Output of a DFT surrogate for known or invented materials (not simulated directly)

ML-r2SCAN+rVV10 shifted to the HSE06 gap gives C20H20Cl2V2O4 (space group P-1) an optical birefringence at 589 nm of 0.22. ML-r2SCAN shifted to the HSE06 gap gives BaHo₄Ge₅O₁₇ (space group P2₁/m, monoclinic) an optical birefringence at 589 nm of 0.023. ML-r2SCAN+U+rVV10 shifted to the HSE06 gap predicts that CrSbBr6 (space group C2) has an optical birefringence at 589 nm of 0.17. ML-r2SCAN shifted to the HSE06 gap gives Ca₂(CN₂)F₂ (space group P3̄m1, trigonal) an optical birefringence at 589 nm of 0.3. ML-r2SCAN+rVV10 shifted to the HSE06 gap predicts that LiTlHgS₂ (space group C2/m, monoclinic) has an optical birefringence at 589 nm of 0.4. ML-r2SCAN+U shifted to the HSE06 gap predicts that PoV₃O₁₀ (space group P1̄, triclinic) has an optical birefringence at 589 nm of 0.5. ML-r2SCAN+rVV10 shifted to the HSE06 gap predicts that H₃₁C₂₇N₇O₇ (space group P6₁, hexagonal) has an optical birefringence at 589 nm of 0.22. ML-r2SCAN+U shifted to the HSE06 gap gives MnNb₂O₆ (space group Pbcn, orthorhombic) an optical birefringence at 589 nm of 0.11. ML-r2SCAN shifted to the HSE06 gap with spin–orbit coupling predicts that Fr3CsF4 (space group Cmmm) has an optical birefringence at 589 nm of 0.0024. ML-r2SCAN shifted to the HSE06 gap predicts that Na₂LuWO₄(AsO₄) (space group Ibca, orthorhombic) has an optical birefringence at 589 nm of 0.04. ML-r2SCAN shifted to the HSE06 gap predicts that PdMg₂(PO₄)₂ (space group P1̄, triclinic) has an optical birefringence at 589 nm of 0.17. ML-r2SCAN+rVV10 shifted to the HSE06 gap predicts that C₁₄F₁₆CoBr₆O₄Se₂ (space group P1̄, triclinic) has an optical birefringence at 589 nm of 0.3. ML-r2SCAN+U shifted to the HSE06 gap gives Tl₃UHf₂O₉ (space group P3̄m1, trigonal) an optical birefringence at 589 nm of 0.005. ML-r2SCAN+rVV10 shifted to the HSE06 gap gives MgAlSbTe (space group Pc) an optical birefringence at 589 nm of 0.06. ML-r2SCAN shifted to the HSE06 gap with spin–orbit coupling gives Sr₂LaO₃I (space group P4/nmm, tetragonal) an optical birefringence at 589 nm of 0.03. ML-r2SCAN+rVV10 shifted to the HSE06 gap gives Cs₂Au₂Se₃ (space group C2/c, monoclinic) an optical birefringence at 589 nm of 0.5. ML-r2SCAN shifted to the HSE06 gap gives K₂NiS₂ (space group P1, triclinic) an optical birefringence at 589 nm of 0.7. ML-r2SCAN+rVV10 shifted to the HSE06 gap gives RbScSeS (space group P6₃mc, hexagonal) an optical birefringence at 589 nm of 0.18. ML-r2SCAN+rVV10 shifted to the HSE06 gap predicts that AsSF (space group P2₁, monoclinic) has an optical birefringence at 589 nm of 0.4. ML-r2SCAN shifted to the HSE06 gap with spin–orbit coupling predicts that RbNa2Tl3I6 (space group I-42m) has an optical birefringence at 589 nm of 0.04. ML-r2SCAN shifted to the HSE06 gap gives TlLa(PO₃)₂ (space group Cc, monoclinic) an optical birefringence at 589 nm of 0.03. ML-r2SCAN shifted to the HSE06 gap gives La₃Bi₄BS₁₂ (space group Pnma, orthorhombic) an optical birefringence at 589 nm of 0.14. ML-r2SCAN shifted to the HSE06 gap with spin–orbit coupling predicts that BiAcO₂Se (space group I4mm, tetragonal) has an optical birefringence at 589 nm of 0.5. ML-r2SCAN+rVV10 shifted to the HSE06 gap gives C₂₆H₁₆N₆ (space group P1̄, triclinic) an optical birefringence at 589 nm of 1.0. ML-r2SCAN+rVV10 shifted to the HSE06 gap gives CdScAuTeSe₂ (space group Cmcm, orthorhombic) an optical birefringence at 589 nm of 0.5. ML-r2SCAN shifted to the HSE06 gap gives Rb₂Na₂RuO₄ (space group Amm2, orthorhombic) an optical birefringence at 589 nm of 0.18. ML-r2SCAN+U shifted to the HSE06 gap predicts that K4Hg(P2O7)F2 (space group P-1) has an optical birefringence at 589 nm of 0.08. ML-r2SCAN shifted to the HSE06 gap predicts that LiNS₂O₄F₂ (space group P2₁/c, monoclinic) has an optical birefringence at 589 nm of 0.05. ML-r2SCAN shifted to the HSE06 gap predicts that SrGdSi₄N₇ (space group P6₃mc, hexagonal) has an optical birefringence at 589 nm of 0.008. ML-r2SCAN+rVV10 shifted to the HSE06 gap gives In₃Pb₂Br₈ (space group P1̄, triclinic) an optical birefringence at 589 nm of 0.13. ML-r2SCAN+rVV10 shifted to the HSE06 gap predicts that CsNaIrCl₆ (space group P3̄1c, trigonal) has an optical birefringence at 589 nm of 0.09. ML-r2SCAN shifted to the HSE06 gap predicts that Ca₃MgPtO₆ (space group R3̄c, rhombohedral) has an optical birefringence at 589 nm of 0.07.